Calculated results with some random noise added

Q: What does approximate HSE06 give for interstitial N atoms in the -1 charge state in GeO2 (α-quartz)?
A: The migration barrier (in all three dimensions) is 1.91 eV.

Q: What does approximate HSE06 give for Ga replacing a Sn atom next to Y in place of one Sn atom in litharge-type SnO?
A: The location of ε(+2/0) above the valence band edge is 0.33 eV.

Task: estimate the approximate HSE06 result for Mg_int, q = +2 in GaN (wurtzite).
Answer: migration barrier (in all three dimensions) 2.14 eV

Q: What does approximate HSE06 give for Mg on B's site next to Mg on B's site in c-BN?
A: The binding energy for Mg_B(0) + Mg_B(0) → Mg_B–Mg_B(0) is 0.24 eV.

Q: What does approximate HSE06 give for Sn substituting for Ga next to the S_O substitutional defect in β-Ga2O3 [C2/m] (remark: S_O–Sn_Ga(+5) may not be converged)?
A: The +5/+3 charge-state transition energy above the VBM is 1.13 eV.

Q: What does approximate HSE06 give for Be replacing a Si atom next to an extra, interstitial F atom in 4H-SiC (remark: Be_Si–F_i can rearrange into a lower defect)?
A: The E(-1/-3) − E_VBM is 2.88 eV.

Task: estimate the approximate HSE06 result for the Mg_C-V_C pair in diamond (remark: Mg_C–v_C(-3) may not be converged).
Answer: energy of the -2/-3 transition above the valence band top 4.3 eV

Task: estimate the approximate HSE06 result for a complex of one Ga atom in place of a host Si atom and the N_O substitutional defect at nearest-neighbour separation in α-quartz SiO2 (remark: the host may rearrange around Ga_Si–N_O(+3); Ga_Si–N_O(+3) may not be converged).
Answer: charge-conserving binding energy for Ga_Si(+1) + N_O(+1) + h⁺ → Ga_Si–N_O(+3) 4.14 eV